Predictions of a model fitted to DFT

With ML-r2SCAN with HSE06 band edges, we obtain for a native sulfur interstitial in NaCu2VS4 (space group Ama2) (remark: further charges may be stable) a transition level above valence band (+1/0) of 0.17 eV. With ML-r2SCAN with HSE06 band edges, we obtain for nitrogen incorporated on the silicon sublattice in AgSi2BO6 (space group C2/c) (remark: further charges may be stable) a transition level above valence band (+1/0) of 1.04 eV. Calculations on a native oxygen interstitial in Ba3P4O13 (space group P1) with ML-HSE06 (remark: further charges may be stable) yield a transition level above valence band (+1/0) of 1.29 eV. Calculations on a missing antimony atom in CdGa4Sb4Se (space group R3m) with ML-DD-RSH-CAM (remark: further charges may be stable) yield a transition level above valence band (+1/0) of 0.31 eV. With ML-HSE06, we obtain for gold incorporated on the germanium sublattice in Zn2Ge2SbP3 (space group C2) (remark: further charges may be stable) a transition level above valence band (+1/0) of 0.16 eV. With ML-HSE06, we obtain for hydrogen in an interstitial position in Zn2FeO2N (space group Cmc21) (remark: further charges may be stable) a transition level above valence band (+1/0) of 2.46 eV. With ML-DD-RSH-CAM, we obtain for zirconium incorporated on the lanthanum sublattice in La2Cu2O2TeS (space group P4mm) (remark: further charges may be stable) a transition level above valence band (+1/0) of 1.87 eV. With ML-r2SCAN with HSE06 band edges, we obtain for a missing sulfur atom in Ca3TeS2 (space group P-3m1) (remark: further charges may be stable) a transition level above valence band (+1/0) of 1.62 eV.